| Compound | Functional | Valence-band offset (HfO₂ minus TaON) [eV] |
|---|---|---|
| HfO₂ (001) (Pbca)/TaON (100) junction | ML-r²SCAN+rVV10 with HSE06 band edges | -1.57 |